These calculated values have been blurred a little, so none is exact

According to approximate HSE06, a B_Si substitution next to O substituting for C in 4H-SiC has a binding energy (positive if they attract) (B_Si(-1) + O_C(+2) → B_Si–O_C(+1)) of 2.85 eV.
According to approximate HSE06, calcium in place of one hafnium atom paired with lutetium in place of one hafnium atom in monoclinic HfO2 [P21/c] (remark: the host may rearrange around Ca_Hf–Lu_Hf(0); the host may rearrange around Ca_Hf(0)) has an energy gain upon Ca_Hf(0) + Lu_Hf(0) → Ca_Hf–Lu_Hf(0) of 0.95 eV.
According to approximate HSE06, a complex of Be occupying one B site and the B monovacancy at nearest-neighbour separation in hexagonal BN (remark: Be_B–v_B(-3) may not be converged; Be_B–v_B can rearrange into a lower defect; v_B can rearrange into a lower defect) has a pair binding energy (Be_B(-1) + v_B(-2) → Be_B–v_B(-3)) of -0.75 eV.
At the approximate HSE06 level, Ti on the Al sublattice and one Ca atom in place of a host Al atom side by side in α-Al2O3 shows a complex binding energy, Ca_Al(-1) + Ti_Al(-1) → Ca_Al–Ti_Al(-2) of 0.27 eV.
According to approximate HSE06, the Ge_Zr-La_Zr complex in monoclinic ZrO2 has a binding energy (positive if they attract) (Ge_Zr(0) + La_Zr(0) → Ge_Zr–La_Zr(0)) of 0.89 eV.